At the ML-r²SCAN level, a crystalline Nb3TaN4 gate on Al2O3 (remark: a learned potential made the glass; this method failed a lab check) shows an effective work function of 4.88 eV.
According to ML-r²SCAN, a Ta3Sb gate on Al2O3 (remark: a learned potential made the glass; this method failed a lab check) has an effective work function of 4.30 eV.
At the ML-r²SCAN level, a crystalline MoZrC2 gate on HfO2, with 2 interfacial O atoms per nm² (remark: a learned potential made the glass; this method failed a lab check) shows an effective work function of 3.88 eV.
According to ML-r²SCAN, a crystalline V3ZrC4 gate on HfO2 (remark: a learned potential made the glass; this method failed a lab check) has an effective work function of 4.37 eV.
At the ML-r²SCAN level, a crystalline Ta3HfC4 gate on HfO2, with 4.5 interfacial O atoms per nm² (remark: a learned potential made the glass; this method failed a lab check) shows an effective work function of 3.83 eV.
According to ML-r²SCAN, a V3Nb gate on HfSiO4, with 7 interfacial O atoms per nm² (remark: a learned potential made the glass; this method failed a lab check) has an effective work function of 4.46 eV.
According to ML-r²SCAN, a Mg3Re gate on Al2O3 (remark: a learned potential made the glass; this method failed a lab check) has an effective work function of 3.35 eV.
According to ML-r²SCAN, a Nb3Pt gate on Al2O3 (remark: a learned potential made the glass; this method failed a lab check) has an effective work function of 4.02 eV.
According to ML-r²SCAN, a Bi3Ni gate on Al2O3, with 7 interfacial O atoms per nm² (remark: a learned potential made the glass; this method failed a lab check) has an effective work function of 5.16 eV.
According to ML-r²SCAN, Cr3Nb on amorphous HfO2 (remark: a learned potential made the glass; this method failed a lab check) has an effective work function of 3.84 eV.
According to ML-r²SCAN, a Co3Au gate on Al2O3 (remark: a learned potential made the glass; this method failed a lab check) has an effective work function of 4.63 eV.
According to ML-r²SCAN, a Nb3Sb gate on ZrO2, with 7 interfacial O atoms per nm² (remark: a learned potential made the glass; this method failed a lab check) has an effective work function of 4.24 eV.
At the ML-r²SCAN level, Co3Cu on amorphous SiO2 (remark: a learned potential made the glass; this method failed a lab check) shows an effective work function of 4.11 eV.
At the ML-r²SCAN level, a crystalline CdPbN2 gate on ZrO2, with 4.5 interfacial O atoms per nm² (remark: a learned potential made the glass; this method failed a lab check) shows an effective work function of 4.68 eV.
At the ML-r²SCAN level, an Ag3In gate on Al2O3, with 4.5 interfacial O atoms per nm² (remark: a learned potential made the glass; this method failed a lab check) shows an effective work function of 5.45 eV.
At the ML-r²SCAN level, an IrSr gate on Al2O3 (remark: a learned potential made the glass; this method failed a lab check) shows an effective work function of 3.29 eV.
According to ML-r²SCAN, Pt3Mg on amorphous HfO2 with 7 O/nm² between them (remark: a learned potential made the glass; this method failed a lab check) has an effective work function of 5.54 eV.
According to ML-r²SCAN, a Bi3Ir gate on HfO2, with 7 interfacial O atoms per nm² (remark: a learned potential made the glass; this method failed a lab check) has an effective work function of 5.03 eV.
According to ML-r²SCAN, a crystalline HfWN2 gate on Al2O3, with 7 interfacial O atoms per nm² (remark: a learned potential made the glass; this method failed a lab check) has an effective work function of 5.10 eV.
At the ML-r²SCAN level, an AlRh gate on Al2O3 (remark: a learned potential made the glass; this method failed a lab check) shows an effective work function of 4.24 eV.
According to ML-r²SCAN, a crystalline CuMo gate on Al2O3, with 2 interfacial O atoms per nm² (remark: a learned potential made the glass; this method failed a lab check) has an effective work function of 4.45 eV.
At the ML-r²SCAN level, a crystalline AlTi gate on HfO2, with 2 interfacial O atoms per nm² (remark: a learned potential made the glass; this method failed a lab check) shows an effective work function of 3.75 eV.
At the ML-r²SCAN level, a CaZr gate on ZrO2 (remark: a learned potential made the glass; this method failed a lab check) shows an effective work function of 3.57 eV.
According to ML-r²SCAN, a PbPt gate on Al2O3 (remark: a learned potential made the glass; this method failed a lab check) has an effective work function of 4.16 eV.